orthorhombic Al3GaIrCa (Pmma, No. 51) by ML-r²SCAN => imaginary dielectric function ε2 (interband only) at 1.5 eV 13.4
Am3Si2C2 (I4/mmm) by ML-r²SCAN => imaginary dielectric function ε2 (interband only) at 1.5 eV 15.2
monoclinic Co2Zr2HfP (Cm, No. 8) by ML-r²SCAN => imaginary dielectric function ε2 (interband only) at 1.5 eV 31.4
tetragonal CuPdSrAs2 (I-4m2, No. 119) by ML-r²SCAN => imaginary dielectric function ε2 (interband only) at 1.5 eV 16.8
monoclinic CrTi3C (P2/m, No. 10) by ML-r²SCAN => imaginary dielectric function ε2 (interband only) at 1.5 eV 24.4
orthorhombic Sn2MoCa (Cmcm, No. 63) by ML-r²SCAN => imaginary dielectric function ε2 (interband only) at 1.5 eV 17.2
Ba2Pd2InSn3 (Cm) by ML-r²SCAN => imaginary dielectric function ε2 (interband only) at 1.5 eV 14.4
Hf44TiB90 (Cmmm) by ML-r²SCAN => imaginary dielectric function ε2 (interband only) at 1.5 eV 20.7
monoclinic Pd3Co3Mo2 (Cm, No. 8) by ML-r²SCAN => imaginary dielectric function ε2 (interband only) at 1.5 eV 49.3
Nb10Co3Ni6Te2Se18 (P4/nmm) by ML-r2SCAN+rVV10 => imaginary dielectric function ε2 (interband only) at 1.5 eV 13.2
tetragonal FeGaNa5Ge5 (P4/mmm, No. 123) by ML-r²SCAN => imaginary dielectric function ε2 (interband only) at 1.5 eV 16.3
Mg2Ir2Au3 (C2/m) by ML-r²SCAN => imaginary dielectric function ε2 (interband only) at 1.5 eV 28.0
LaMn6Cu4Si2Ge8 (I4mm) by ML-r²SCAN => imaginary dielectric function ε2 (interband only) at 1.5 eV 28.7
monoclinic Cu4Pd7La3 (C2/m, No. 12) by ML-r²SCAN => imaginary dielectric function ε2 (interband only) at 1.5 eV 22.8
tetragonal Re2Ga6Ti15As7 (P4/mbm, No. 127) by ML-r²SCAN => imaginary dielectric function ε2 (interband only) at 1.5 eV 28.2
tetragonal RhCoNb2 (P4/mmm, No. 123) by ML-r²SCAN => imaginary dielectric function ε2 (interband only) at 1.5 eV 34.5
ScTiAl2 (P4/mmm) by ML-r²SCAN => imaginary dielectric function ε2 (interband only) at 1.5 eV 21.3
tetragonal SnGa4Au3Ba2 (P-4m2, No. 115) by ML-r²SCAN => imaginary dielectric function ε2 (interband only) at 1.5 eV 21.7
cubic Nb3CrSr4O12 (Im-3m, No. 229) by ML-r2SCAN+U => imaginary dielectric function ε2 (interband only) at 1.5 eV 0.65
monoclinic BiRhCa (C2/m, No. 12) by ML-r2SCAN+rVV10 => imaginary dielectric function ε2 (interband only) at 1.5 eV 18.6
monoclinic RuLa2Ge2 (C2/m, No. 12) by ML-r²SCAN => imaginary dielectric function ε2 (interband only) at 1.5 eV 20.0
monoclinic In7Pt4Ga3 (C2/m, No. 12) by ML-r²SCAN => imaginary dielectric function ε2 (interband only) at 1.5 eV 31.8
monoclinic CoSi3NiGe2Pd3 (C2/m, No. 12) by ML-r²SCAN => imaginary dielectric function ε2 (interband only) at 1.5 eV 23.0
Ba2Pd5Sn3 (Ibam) by ML-r²SCAN => imaginary dielectric function ε2 (interband only) at 1.5 eV 18.3